# Surrogate-model predictions for possibly hypothetical materials

ML-DFT (r2SCAN) predicts that CaSr2Ge2O7 (space group P-421m) has an E(VB) − E(VB−1) of 0.001 eV.

ML-DFT (r2SCAN) gives Ca4BaS5 (space group C2/m) an E(VB) − E(VB−1) of 0.006 eV.

ML-DFT (r2SCAN) gives BeAgPO4 (space group I-4) an E(VB) − E(VB−1) of 0.504 eV.

ML-DFT (r2SCAN) predicts that GaKPH (space group P3m1) has an E(VB) − E(VB−1) of 0.001 eV.

ML-r2SCAN+rVV10 predicts that InYSe3 (space group P3m1) has an E(VB) − E(VB−1) of 0.006 eV.

ML-DFT (r2SCAN) gives Y2Ag2O7 (space group P21) an E(VB) − E(VB−1) of 0.003 eV.

ML-DFT (r2SCAN) predicts that Rb2PuN6Se18 (space group P21/c) has an E(VB) − E(VB−1) of 0.001 eV.

ML-DFT (r2SCAN) predicts that Ag2TaF7 (space group C2/c) has an E(VB) − E(VB−1) of 0.004 eV.

ML-r2SCAN+rVV10 predicts that HgTlRbAsS4 (space group I-42m) has an E(VB) − E(VB−1) of 0.417 eV.

ML-DFT (r2SCAN) gives Zr2Gd2O5Se2 (space group I4/mmm) an E(VB) − E(VB−1) of 0.000 eV.

ML-DFT (r2SCAN) gives In2Ca3N4 (space group P21/c) an E(VB) − E(VB−1) of 0.004 eV.

ML-r2SCAN+rVV10 gives AlAgY2Se5 (space group R-3m) an E(VB) − E(VB−1) of 0.005 eV.

ML-r2SCAN+rVV10 predicts that Bi3AsSe3 (space group P21/m) has an E(VB) − E(VB−1) of 0.084 eV.

ML-DFT (r2SCAN) predicts that Zr3PbO8 (space group Immm) has an E(VB) − E(VB−1) of 0.293 eV.

ML-r2SCAN+rVV10 gives C5H8N4O2 (space group Pca21) an E(VB) − E(VB−1) of 0.000 eV.

ML-r2SCAN+rVV10 predicts that Y2SO6 (space group P21212) has an E(VB) − E(VB−1) of 0.000 eV.